Estimated by a model fitted to DFT

crystal; method; remark; result
Cr (110) in contact with PtSi (011); estimated r²SCAN+rVV10; this method has passed no lab check, and failed one on pairs that react; work of separation (WoS) 3.2 J m-2
P6422 TaSi2(0001) on P-421m BaSe3(100); estimated r²SCAN+rVV10; this method failed a lab check: work of separation; work of interfacial separation 1.6 J m-2
Fe (110) in contact with LaOBr (001); estimated r²SCAN+rVV10; this method failed a lab check: a work of adhesion's change between two substrates; work of separation (WoS) 0.6 J m-2
R-3m Bi(01-12) on I-42d CuInTe2(110); estimated r²SCAN+rVV10; this method failed a lab check: work of separation; work of interfacial separation 0.3 J m-2
Ce (001) in contact with HfC (110); estimated r²SCAN+rVV10; this method has passed no lab check, and failed one on pairs that react; work of separation (WoS) 3.9 J m-2
Fm-3m SnF3(110) on Fd-3m ZnGa2O4(110); estimated r²SCAN+rVV10; -; work of interfacial separation 1.1 J m-2
LaMg (110) [Pm-3m] deposited on LaRhO3 (100) [Pnma]; estimated r²SCAN+rVV10; this method failed a lab check: work of separation; work of interfacial separation 4.5 J m-2
Ac (110) [Fm-3m] deposited on BaSe (100) [Fm-3m]; estimated r²SCAN+rVV10; this method failed a lab check: work of separation; work of interfacial separation 0.6 J m-2
CoGe2 (201) [Cmce] deposited on ZnSnF6 (01-12) [R-3]; estimated r²SCAN+rVV10; this method failed a lab check: work of separation; work of interfacial separation 0.4 J m-2
Fd-3m LiZn(111) on Cmcm TaB(010); estimated r²SCAN+rVV10; -; work of interfacial separation 2.9 J m-2
I4/mcm Mo5Si3(100) on P42/mnm ZnF2(100); estimated r²SCAN+rVV10; this method failed a lab check: work of separation; work of interfacial separation 1.1 J m-2
Ge (110) [Fd-3m] deposited on TiCoSb (100) [F-43m]; estimated r²SCAN+rVV10; -; work of interfacial separation 2.1 J m-2
CdCl2 (0001) [R-3m] deposited on ScAlN2 (010) [Pmc2_1] [wurtzite (10-10)]; estimated r²SCAN+rVV10; -; work of interfacial separation 0.6 J m-2
Bi (0001) in contact with WO2 (100); estimated r²SCAN+rVV10; this method has passed no lab check, and failed one on pairs that react; work of separation (WoS) 0.7 J m-2
P63/mmc Tm(0001) on P21/c ZrO2(110); estimated r²SCAN+rVV10; this method failed a lab check: work of separation; work of interfacial separation 2.2 J m-2
K (110) in contact with AlPO4 (10−12); estimated r²SCAN+rVV10; this method failed a lab check: a work of adhesion's change between two substrates; work of separation (WoS) 0.5 J m-2